Surrogate-model predictions

4H-SiC, W–Ag complex (W_C–Ag_Si); ML-predicted HSE (remark: shallow levels aren't counted); (-/2-) double acceptor level above the valence band: 2.94 eV